Machine-learning estimates for possibly hypothetical materials:

Crystal; Symmetry; System; Theory; Remark; Result
Zn4V2O9; P-3c1; -; ML-HSE06; -; predicted band gap 2.93 eV
film of crystalline Mo3Y on a-HfSiO4; -; -; ML-r2SCAN; "a learned potential made the glass; this method failed a lab check"; effective work function 3.83 eV
AlAs(100) [F-43m] on top of LaAlO3(110) [Pm-3m]; -; -; ML-r2SCAN+rVV10; this method failed a lab check; work of separation (WoS) 1.52 J/m^2
Ru2Si(100) [Pnma] on top of Ge(111) [Fd-3m]; -; -; ML-r2SCAN+rVV10; this method failed a lab check; work of separation (WoS) 3.55 J/m^2
Ga(010) on CdF2(110) (fluorite structure); -; -; ML-r2SCAN+rVV10 with HSE06 band edges; -; Schottky barrier height for electrons 0.24 eV
amorphous S-Sb-Te-Si (15 at.% Sb, 14 at.% Te and 11 at.% Si, balance S); -; -; ML-r2SCAN+D3; a learned potential made the glass; energy of formation (E_form) -0.29 eV/atom
amorphous Si-W-Bi-O (cation ratio Si:W:Bi = 76:14:10); -; -; ML-r2SCAN with HSE06's shift; "a learned potential made the glass; this method failed a lab check"; predicted band gap energy by the Tauc method 4.62 eV
CrLiO4Pt(112) slab; P4122, No. 91; from the bulk band edges; ML-r2SCAN+U; -; ionization energy 5.92 eV
Ag7Al8AuFe8(100) slab; I41/amd, No. 141; -; ML-r2SCAN; -; work function φ 4.42 eV
Cu4NpPaRb2S8Tl2; C2/m, No. 12; V_S^{×} defect, S-rich; ML-r2SCAN; -; ΔE_f 3.41 eV
Al2GaLiMgSe6; I-42d, No. 122; -; ML-G0W0 with spin-orbit coupling; -; predicted band gap 3.96 eV
B32CuFe7Pr8; Pbam, No. 55; -; ML-r2SCAN; -; Drude plasma energy ħΩ_p 1.43 eV